Estimates, from a fitted model

For each compound: ML-estimated Debye θ [K]; ML-estimated shear modulus [GPa]; ML-estimated energy of formation [eV/atom]
Mn2.66B1.2Rh5P0.8: 344 85 -0.51
Sr₂NiF₆: 394 38.7 -3.53
CaSn₄: 194 18.7 -0.38
BaSrGeSe₄ (P2₁/m, No. 11): 189 15.8 -1.53
CsHSe (P2₁/m, No. 11): 126 6.3 -0.85
BiNiSb: 214 35.3 -0.18
Bi₀.₂₅Ge₀.₇₅ (R-3m, No. 166): 199 25.5 0.04
BaCr₂Pt₂: 204 33.7 -0.44